monoclinic Ba2CaGa2P4 [No. 12]
functional: ML-r2SCAN+rVV10
vib. free energy (100 K): 28.7 meV atom⁻¹

Ga4Sb3As [P-43m]
functional: ML-r2SCAN+rVV10 and r2SCAN
largest longitudinal open-circuit electric field per unit uniaxial stress: 22 mV m/N

triclinic Pr7C3Br10 [No. 2], neutral V(Br) center
functional: ML-r2SCAN+rVV10
remark: 4f moments left out
total magnetic moment change ΔM upon vacancy formation: 0.693 Bohr magnetons

rhombohedral FNiAg2 [No. 166]
functional: ML-r2SCAN meta-GGA
density of states at the Fermi level: 0.290 per eV per atom

monoclinic DyTaMn2Nb6Mo [No. 3]
functional: ML-r2SCAN meta-GGA
reflectance at a wavelength of 450 nm: 57.3 %

cubic Cu6TlAs8 [No. 225]
functional: ML-r2SCAN meta-GGA
vib. free energy (600 K): -191 meV atom⁻¹

triclinic Al2SiTe [No. 2]
functional: ML-r2SCAN+rVV10
predicted volume deformation potential of the band gap aV: 1.89 eV

tetragonal Y5Ge2Be8 [No. 127]
functional: ML-r2SCAN meta-GGA
C_abs/V of a small sphere in water (700–1350 nm): 6.80 μm²/μm³

hexagonal Hf4GaAlC2 [No. 187]
functional: ML-r2SCAN meta-GGA
wavelength at the reflectance minimum: 477 nm

tetragonal NiIr2Zn [No. 123]
functional: ML-r2SCAN meta-GGA
absolute value of the spin polarization at EF: 14.8 %

tetragonal Pd2Cd3 [No. 139]
functional: ML-r2SCAN meta-GGA
C_abs/V of a small sphere in water (700–1350 nm): 3.35 μm²/μm³